These calculated values have been blurred a little, so none is exact.

Approximate HSE06 puts the impurity segregation energy (interface minus bulk GaN) for Al0.25Ga0.75N on (0001) GaN with C substitution for N at the interface (sheet concentration of 2.85×10¹⁴ atoms/cm²) at about 0.04 eV.
Our approximate HSE06 estimate of the metastable (2+/+) double donor level below the conduction band for C on O's site next to F on O's site in monoclinic ZrO2 (P21/c) is 2.08 eV.
The approximate r2SCAN functional places the per-defect segregation energy for a Σ5(210) GB in Cu with P substituted at the compressed site (2× supercell) at about -0.95 eV.
Approximate HSE06 predicts the pair binding energy (positive if bound) for (Al_Ga–N_i)^× formed from Al_Ga^× + N_i^× for the N–Al complex (N_i–Al_Ga) in α-GaN to be about 0.00 eV.
